Approximate values from a learned model

Calculations on bilayer AgCoH3Br with ML-r2SCAN+rVV10 (remark: this method failed a lab check) yield a work of separation of 0.323 J/m².
Calculations on bilayer NbOsTe4 with ML-r2SCAN+rVV10 (remark: this method failed a lab check) yield a work of separation of 0.374 J/m².
Calculations on bilayer TaNiS3 with ML-r2SCAN+rVV10 (remark: this method failed a lab check) yield a work of separation of 0.342 J/m².
With ML-r2SCAN+rVV10, we obtain for bilayer Mg2Al2Te5 (remark: this method failed a lab check) a work of separation of 0.227 J/m².
With ML-r2SCAN+rVV10, we obtain for bilayer VSeBr2 (remark: this method failed a lab check) a work of separation of 0.236 J/m².
With ML-r2SCAN+rVV10, we obtain for 2L-NiBr2 (SG 164) (remark: this method failed a lab check) a work of separation of 0.220 J/m².
Calculations on bilayer IrNiTe4 with ML-r2SCAN+rVV10 (remark: this method failed a lab check) yield a work of separation of 0.747 J/m².
With ML-r2SCAN+rVV10, we obtain for bilayer TaPtTe5 (remark: this method failed a lab check) a work of separation of 0.348 J/m².